ML-DFT (r2SCAN) predicts that tetragonal InMg2Sr8(114) (I-4) has a γ_surf of 0.46 J/m^2.

ML-hybrid DFT (HSE06) gives trigonal Al8Ba3CaO16 (P-31m) an electronic contribution to the dielectric constant of 2.82.

an ML model of the study of a defect (r2SCAN, against HSE06's band edges) predicts that interstitial Zn in Al2O2Te (I4/mmm) (remark: further charges may be stable) has a defect formation enthalpy at mid-gap EF under the growth conditions most favourable to the defect of 2.85 eV.

ML-r2SCAN+rVV10 with HSE06 band edges predicts that the aluminum diboride (0001) (P6/mmm)/potassium bromide (110) (Fm-3m) interface (remark: this method failed a lab check) has a Schottky barrier Φn of 3.44 eV.

ML-r2SCAN+rVV10 predicts that the (001) surface of GaTe3 (P4/mmm) has a γ_surf of 0.27 J/m^2.

ML-DFT (r2SCAN) predicts that Co3Nb on amorphous ZrO2 with 2 O/nm² between them (remark: a learned potential made the glass) has an unrelaxed Wad of 3.20 J/m^2.

ML-DFT (r2SCAN) predicts that the (21-32) surface of Sc2WSn6 (P6/mmm) has a γ_surf of 0.73 J/m^2.

ML-r2SCAN+rVV10 gives zirconium disilicide (021) (Cmcm) with a lead zirconate (001) (Pbam) overlayer (remark: this method failed a lab check) an ideal work of separation (W_sep) of 1.45 J/m^2.